| compound | symmetry | case | method | remark | acceptor ionization energy (0/-1) [eV] |
|---|---|---|---|---|---|
| germanium oxide | P3_121 | N-on-O substitution | ML-HSE06 | further charges may be stable | 3.43 |
| KZn2(BO3)Cl2 | R32 | Be on B's site | ML-r²SCAN with HSE06 band edges | further charges may be stable | 1.95 |
| Au3NbTe4 | P-43m | Ta on Nb's site | ML-HSE06 | further charges may be stable | 1.40 |
| SmAgSe2 | P-421m | Li on Sm's site | ML-r²SCAN with HSE06 band edges | further charges may be stable; 4f levels left out | 0.06 |
| AgAuO2 | P2_1/c | N-on-O substitution | ML-r²SCAN with HSE06 band edges | further charges may be stable | 1.36 |
| B6O18Sr7Zr | R-3 | Al-on-Zr substitution | ML-HSE06 | further charges may be stable | 0.76 |
| C26H34N4 | P-1 | S-on-N substitution | ML-HSE06 | further charges may be stable | 3.35 |
| AgAsO4Sr | Cmcm | C-on-As substitution | ML-r²SCAN with HSE06 band edges | further charges may be stable | 1.39 |
| Cu2CdGeSe4 | I-42m | Al on Ge's site | ML-r²SCAN with HSE06 band edges | further charges may be stable | 0.03 |
| B16SSe15 | Cm | H-on-S substitution | ML-r²SCAN+rVV10 with HSE06 band edges | further charges may be stable | 1.17 |
| Ge3Ir2S3 | R-3 | I-on-S substitution | ML-HSE06 | further charges may be stable | 1.31 |
| MgSb2O4 | P42/mbc | N on O's site | ML-HSE06 | further charges may be stable | 1.22 |
| AgInS2 | R-3m | Mg on In's site | ML-HSE06 | further charges may be stable | 0.02 |
| Ga7BN8 | Cm | Ge on Ga's site | ML-r²SCAN with HSE06 band edges | further charges may be stable | 3.47 |
| PbAu2SnS4 | C2/c | Au vacancy | ML-r²SCAN+rVV10 with HSE06 band edges | further charges may be stable | 0.05 |
| C9H15NOS | P-1 | Li-on-C substitution | ML-HSE06 | further charges may be stable | 2.37 |
| Ag3Pb2Si3P6 | I-43m | P vacancy | ML-r²SCAN with HSE06 band edges | further charges may be stable | 0.03 |
| B2BrCd6InO7P2 | C2 | Ag-on-Cd substitution | ML-DD-RSH-CAM | further charges may be stable | 1.30 |
| PtSSe | P2_1 | Sb-on-Se substitution | ML-HSE06 | further charges may be stable | 0.40 |
| lanthanum orthoantimonate | P2_1/c | N-on-O substitution | ML-r²SCAN with HSE06 band edges | further charges may be stable | 2.04 |
| O9P2Te2 | Cc | N-on-O substitution | ML-r²SCAN with HSE06 band edges | further charges may be stable | 1.70 |
| calcium indium oxide | Fd-3m | Li-on-Ca substitution | ML-HSE06 | further charges may be stable | 0.77 |
| barium metagermanate | R-3 | vacancy on the Ba sublattice | ML-HSE06 | further charges may be stable | 0.99 |
| potassium tetrahydridoborate | P4_2/nmc | Si-on-B substitution | ML-r²SCAN with HSE06 band edges | further charges may be stable | 5.52 |
| Bi2SeTe2 | R-3m | P-on-Se substitution | ML-HSE06 | further charges may be stable | 0.00 |
| S3SeW2 | Pm | H in an interstitial position | ML-HSE06 | further charges may be stable | 1.33 |
| Ag2SnTeSe2 | Cmc21 | C on Sn's site | ML-r²SCAN+rVV10 with HSE06 band edges | further charges may be stable | 0.48 |
| monocalcium silicate | P-1 | Fe-on-Ca substitution | ML-HSE06 | further charges may be stable | 5.32 |
| Ca2Al2Mn2O9 | Pbcn | Mn on Al's site | ML-HSE06 | further charges may be stable | 3.17 |
| P2SeTe2 | R-3m | vanadium-on-P substitution | ML-r²SCAN+rVV10 with HSE06 band edges | further charges may be stable | 0.29 |
| GaP3Sr3 | Cmce | P self-interstitial | ML-r²SCAN+rVV10 with HSE06 band edges | further charges may be stable | 0.93 |
| Ag2Al2S3Se | C2 | Se-on-Al antisite defect | ML-r²SCAN with HSE06 band edges | further charges may be stable | 1.42 |